Q: What does ML-HSE06 give for interstitial H in Ag2MgSnSeTe3 (space group Cm) (remark: further charges may be stable)?
A: The transition level above valence band (+1/0) is 0.77 eV.

Q: What does ML-r2SCAN with HSE06 band edges give for a Co_{Zn} center in trigonal Ba₃ZnNb₂O₉ (space group P3̄m1) (remark: further charges may be stable)?
A: The transition level above valence band (+1/0) is 1.87 eV.

Q: What does ML-r2SCAN with HSE06 band edges give for a N_{O} center in orthorhombic Cd₃CaO₄ (space group Pmn2₁) (remark: further charges may be stable)?
A: The transition level above valence band (+1/0) is 0.77 eV.

Task: estimate the ML-DD-RSH-CAM result for interstitial H in Sr2PN3 (space group Cmce) (remark: further charges may be stable).
Answer: transition level above valence band (+1/0) 2.92 eV

Task: estimate the ML-HSE06 result for a Nd_{Cd} center in CdSiP₂ chalcopyrite (remark: further charges may be stable; 4f levels left out).
Answer: transition level above valence band (+1/0) 1.90 eV

Q: What does ML-HSE06 give for I on S's site in InS (space group Pnnm) (remark: further charges may be stable)?
A: The transition level above valence band (+1/0) is 2.11 eV.

Q: What does ML-HSE06 give for a V_{O} center in orthorhombic Sr₂Sc₂O₅ (space group Cmcm) (remark: further charges may be stable)?
A: The transition level above valence band (+1/0) is 4.01 eV.

Q: What does ML-DD-RSH-CAM give for a Se_{As} center in tetragonal MgAs₂ (space group I4₁22) (remark: further charges may be stable)?
A: The transition level above valence band (+1/0) is 1.46 eV.

Task: estimate the ML-r2SCAN+rVV10 with HSE06 band edges result for an Au_{Se} center in tetragonal Mn₄BeSe₅ (space group I4̄) (remark: further charges may be stable).
Answer: transition level above valence band (+1/0) 1.19 eV

Task: estimate the ML-DD-RSH-CAM result for a Mn_{Cu} center in wurtz-stannite Cu₂ZnSiS₄ (remark: further charges may be stable).
Answer: transition level above valence band (+1/0) 3.05 eV

Q: What does ML-r2SCAN with HSE06 band edges give for an I_{S} center in monoclinic AcSc₃S₆ (space group P2₁/m) (remark: further charges may be stable)?
A: The transition level above valence band (+1/0) is 1.66 eV.

Q: What does ML-r2SCAN with HSE06 band edges give for a Ni_{Ca} center in triclinic CaCr₄Cu₃SnS₁₂ (space group P1̄) (remark: further charges may be stable)?
A: The transition level above valence band (+1/0) is 0.37 eV.